Predictions of a model fitted to DFT (not calculations):

an ML model of a dielectric-dependent hybrid + spin-orbit coupling run on junction between La₀.₅Bi₀.₅ScO₃ and Ba₀.₅Sr₀.₅Sn₀.₇₅Ge₀.₂₅O₃, coherently strained to (001)-oriented GdScO₃ (remark: this method failed a lab check) finished: valence band step from Ba₀.₅Sr₀.₅Sn₀.₇₅Ge₀.₂₅O₃ to La₀.₅Bi₀.₅ScO₃ = 1.49 eV
an ML model of a dielectric-dependent hybrid + spin-orbit coupling run on junction between Ba₀.₅Pb₀.₅SnO₃ and KTaO₃, coherently strained to (001)-oriented PbZr₀.₇₅Sn₀.₂₅O₃ (remark: this method failed a lab check) finished: valence band step from KTaO₃ to Ba₀.₅Pb₀.₅SnO₃ = -0.03 eV